Calculated results with some random noise added

According to approximate HSE06, the first-neighbour pair formed by Sr substituting for Hf and C at a site normally held by O in HfO2 in Pca21 has an energy of the -3/-4 transition above the valence band top of 4.54 eV.